Machine-learning estimates, not calculations

Within ML-estimated r2SCAN+rVV10, hexagonal Na3Sb(0001) on cubic AlSb(100) is found to have a work of separation of 0.79 J/m².